Properties predicted by machine learning for real and hypothetical materials (not first-principles results).

crystalline CuNb on amorphous Al2O3; ML-r2SCAN meta-GGA (remark: a learned potential made the glass); unrelaxed work of separation: 2.6 J/m²